Estimated by a model fitted to DFT

| compound | system | theory | migration barrier [eV] |
|---|---|---|---|
| 3C-SiC | interstitial vanadium diffusion, neutral | ML-estimated HSE06 | 2.28 |